Estimates, from a fitted model

Columns: ML-estimated electronic dielectric constant; ML-estimated linear thermal expansion coefficient [ppm/K]
In0.3Al0.7N: 4.68, 4.4
InSb0.95N0.05: 15.3, 5.6
Al0.9Nd0.1Se (space group P-6m2): 6.7, 12
MnGd2O4: 4.19, 9
Ta2ScS5 (space group #63): 13.9, 10
BaNa2O7V2: 3.30, 18
FeSm2O4: 4.66, 9
I2O: 8.0, 33
AgAs2N5: 4.74, 17
Ge2Sb2SeO4: 7.1, 12
Mg0.97Fe0.03O: 2.99, 12
V3TlS2O12: 3.69, 14
PbZr0.36Ti0.64O3: 5.8, 6.6
GdBiO3: 5.2, 11
Y2S4O11: 2.82, 18
Bi0.34Y0.66VO4 (space group #141): 4.50, 5.4
ZnPd2O5: 7.8, 9
MnBi0.06Sb1.94Te4: 30.3, 16
AgSbTeI2: 12.2, 23
Sr2Mg2Fe12O22: 4.83, 9
Bi2Mg3Te6: 15.2, 17
P2N (space group #162): 7.6, 9
W2CeO8 (space group #61): 3.82, 4.2
Mg2SrO3: 3.25, 12
Ga0.81In0.19P: 9.1, 5.2
SiB: 11.2, 5.5
Cd2MgP2: 11.2, 16
NbLiSiO5: 3.68, 9
Zn3Nb2MgS9: 6.7, 12
Fe0.92Cu0.08Cr2S4: 11.8, 10
germanium carbide (GeC) (space group #216): 7.3, 3.3
Ba0.04Sr0.96O: 3.47, 14